Estimates from a network trained on simulations for real and hypothetical materials (not first-principles results).

When aluminium oxyfluoride in #62 is calculated with ML-r2SCAN+rVV10, the enthalpy of formation is -3.51 eV/atom.
When FrNaGa2Cl8 in #148 is calculated with ML-r2SCAN+rVV10, the hole effective mass mp* is 11.9 m0.
When amorphous Sn53In32Ba15 oxide is calculated with ML-r2SCAN (remark: a learned potential made the glass), the static dielectric constant ε0 is 14.6.
We ran ML-r2SCAN with HSE06 band edges on Pt7Cu on top of 3C-SiC (110) (remark: this method failed a lab check) and found that its n-type SBH is 0.66 eV.
We ran ML-r2SCAN on glassy ZnO–HfO2 (73 mol% ZnO, 27 mol% HfO2) (remark: a learned potential made the glass) and found that its static dielectric constant ε0 is 15.3.
When monolayer HfSe2 on Cr(100) is calculated with ML-r2SCAN+rVV10 with HSE06 band edges (remark: this method failed a lab check), the n-type SBH is 0.33 eV.
We ran ML-r2SCAN+rVV10 on Pb2HfS4 in Pbam and found that its enthalpy of formation is -1.14 eV/atom.
When Nb2HgSiBr4 in #11 is calculated with ML-r2SCAN+rVV10, the bulk elastic modulus is 26.1 GPa.
When Sc3Os/amorphous alumina is calculated with ML-r2SCAN (remark: a learned potential made the glass), the unrelaxed Wad is 3.56 J/m².
We ran ML-r2SCAN with HSE06 band edges on OsO2 on O-terminated diamond(001) (remark: this method failed a lab check) and found that its n-type SBH is 3.15 eV.
When amorphous SiO2/HfO2 with an oxide layer of 75% Nd and 25% Ag is calculated with ML-r2SCAN (remark: a learned potential made the glass; this method failed a lab check; the HfO2 is largely crystalline), the threshold-voltage change (ΔVTH) is -0.780 V.
We ran ML-r2SCAN+U on AuCr3(SeO4)2(OH)6 in #166 and found that its effective mass of electrons is 3.1 m0.
When silica (111) (α-cristobalite structure) covered by scandium trialuminide (111) is calculated with ML-r2SCAN+rVV10 with HSE06 band edges, the n-type SBH is 4.03 eV.
We ran ML-HSE06 on CdPtCl6 in #72 and found that its predicted bandgap is 3.03 eV.
We ran ML-RPBE on the Mg2ZnTe3(010) surface in #9 and found that its hydrogen adsorption energy calculated with the RPBE functional is 1.61 eV.
We ran ML-r2SCAN+U and HSE06 on Pb2Mo3O8 in #186 and found that its electronic contribution to the dielectric constant is 5.66.
When CsCaInS3 in #15 is calculated with ML-r2SCAN, the enthalpy of formation is -1.55 eV/atom.
When C14H12O8SBe in #13 is calculated with ML-HSE06, the predicted bandgap is 4.14 eV.
We ran ML-r2SCAN+rVV10 on glassy SiO2–BaO–ZrO2 (71 mol% SiO2, 17 mol% BaO, 12 mol% ZrO2) (remark: a learned potential made the glass) and found that its density ρ is 3.26 g cm⁻³.
When the strontium stannate/PbHf0.25Ti0.75O3 heterojunction on LSAT(001) is calculated with an ML model of a dielectric-dependent hybrid + SOC (remark: this method failed a lab check), the CBO (PbHf0.25Ti0.75O3 relative to SrSnO3) is -0.59 eV.
When AuBa/amorphous alumina is calculated with ML-r2SCAN (remark: a learned potential made the glass; this method failed a lab check), the effective work function is 3.26 eV.
When Sc3AlIn2N6 in P-4m2 is calculated with ML-HSE06, the ε(0) is 14.5.
We ran ML-r2SCAN on Na2CrCl4 in I4/mmm and found that its bulk elastic modulus is 29.2 GPa.
When the GaAsP (P fraction 0.875)/Hg0.1875Mg0.8125S0.75Te0.25 heterojunction on InP(001) is calculated with ML-HSE06 + SOC (remark: this method failed a lab check), the CBO (Hg0.1875Mg0.8125S0.75Te0.25 relative to GaAs0.125P0.875) is 0.13 eV.